To the reader: each result here is what a machine-learned model estimates the named functional would give, not a calculation or measurement. Some random noise has been added.

Applied to the Pd_i defect adjacent to the Hf interstitial in Hf0.5Zr0.5O2 in hafnia's polar orthorhombic form, with Hf and Zr in alternate (001) planes (remark: all defects neutral), ML-estimated HSE06 gives the binding energy as 0.9 eV.
Entry for the C interstitial at the boundary between Si(001) and a film of Zr2Ag (remark: an idealized interface): ML-estimated r2SCAN minimum segregation energy (interface minus semiconductor interior, at the most favourable site) = -3.4 eV.
ML-estimated HSE06 | the vanadium interstitial immediately neighbouring As substituting for Ge in Ge (Fd-3m) | pair dissociation energy (energy needed to split the neutral pair into isolated neutral defects) | 0.3 eV
In ML-estimated r2SCAN, the energy of segregation (dopant at the optimal interface site minus dopant in the semiconductor) associated with an interstitial S atom at the interface between Cd and Si(001) (remark: an idealized interface) is about -2.5 eV.
For the pair binding energy (neutral charge states, negative if unbound) of a vacant Te site in the first coordination shell of a vacant Cd site in CdTe (F-43m), ML-estimated HSE06 yields 3.1 eV.
This section concerns the Pd(111)/tetragonal zirconia-type ZrO2(001) interface with O at a coverage of 0.33 ML (remark: this method failed a lab check: a work of adhesion's change between two substrates), whose impurity-modified work of separation in ML-estimated r2SCAN+rVV10 is 1.06 J/m2.
Result for the TiAl(101)/HfO2(110) (polar orthorhombic hafnia structure) boundary decorated with 1.2e15 O atoms per square centimetre (remark: this method failed a lab check: a work of adhesion's change between two substrates), ML-estimated r2SCAN+rVV10 level, relaxed separation work: about 1.7 J/m².
For Mo at a site normally held by Ge directly beside Mo on a host lattice site in Ge (Fd-3m), we find the ML-estimated HSE06 pair stabilization energy (energy saved by combining two neutral defects into a neutral complex) to be 1.66 eV.
The short answer is that the ML-estimated r2SCAN+rVV10 relaxed separation work for the K(110)/TaN-ended tungsten carbide-type TaN(10-11) boundary decorated with 5.7e14 atoms/cm² of B (remark: this method has passed no lab check, and failed one on pairs that react) is 1.72 J/m2.
